Machine-learning estimates, not calculations

estimated r²SCAN+rVV10 gives Fm-3m BaSe(100) on Fm-3m HgF2(111) a work of separation (WoS) of 1.24 J/m2.
estimated r²SCAN+rVV10 gives a Fm3̄m Co(111)/Fm3̄m SrO(100) stack (remark: this method failed a lab check: work of separation) a work of separation (WoS) of 0.86 J/m2.
estimated r²SCAN+rVV10 gives Pm-3m CsPbCl3(110) on Pnma LaAsTe(001) a work of separation (WoS) of 0.68 J/m2.
estimated r²SCAN+rVV10 predicts that V(110) on PtSi(111) (MnP structure) (remark: this method has passed no lab check, and failed one on pairs that react) has an interfacial cleavage energy of 4.25 J/m2.
estimated r²SCAN+rVV10 predicts that P6/mmm MgB2(10-11) on Pm-3m CoAl(110) has a work of separation (WoS) of 2.92 J/m2.
estimated r²SCAN+rVV10 predicts that a P4̄2₁c Pd₄Se(100)/Cm ScAl₃N₄(010) [wurtzite (11-20)] stack (remark: this method failed a lab check: work of separation) has a work of separation (WoS) of 2.47 J/m2.
estimated r²SCAN+rVV10 predicts that P63mc MgTe(11-20) on F-43m GaP(100) has a work of separation (WoS) of 0.97 J/m2.
estimated r²SCAN+rVV10 predicts that Pm-3n Nb3Pt(110) on Immm Nb3B4(101) has a work of separation (WoS) of 5.4 J/m2.